ordered LaSi<sub>1.75</sub>Ge<sub>0.25</sub>Ni in Cm, No. 8; ML-r2SCAN; interband ε<sub>2</sub> at 1 eV 27
ordered LaRh<sub>2</sub>Ga<sub>1.5</sub>In<sub>0.5</sub> in P-3, No. 147; ML-r2SCAN; interband ε<sub>2</sub> at 1 eV 38